Estimates from a network trained on simulations for real and hypothetical materials (not calculations)

Q: What does ML-HSE06 give for Sr2Pa2O7 (Fd-3m, No. 227)?
A: The estimated energy gap is 4.06 eV.

Task: estimate the ML-r2SCAN+rVV10 result for a Cu (100) contact to ML ZrS2.
Answer: work of adhesion W_adh for rigid separation 1.27 J/m^2

Q: What does ML-r2SCAN give for Zr5ZnSn3 (Cmcm, No. 63)?
A: The formation energy per atom is -0.59 eV per atom.

Task: estimate the ML-r2SCAN result for TaMn3Pt12 (1 1 0) (I4/mmm, No. 139).
Answer: E_surf 2.14 J/m^2